crystalline Ti3ScC4 on amorphous HfO2 by ML-r2SCAN meta-GGA (remark: a learned potential made the glass; this method failed a lab check) → metal gate effective work function 3.51 eV
a-Al2O3 with a largely disordered RuSc overlayer by ML-r2SCAN meta-GGA (remark: a learned potential made the glass; this method failed a lab check) → metal gate effective work function 3.56 eV
a-BSiTaON (19.6 at.% B, 19.2 at.% Si, 3.8 at.% Ta, 17.2 at.% O and 40.1 at.% N) by ML-r²SCAN+rVV10 (remark: a learned potential made the glass) → E_form -1.49 eV per atom
C2H7CeO8S (P-1) by ML-r²SCAN+rVV10 → effective mass of a hole (m*h) 46 mₑ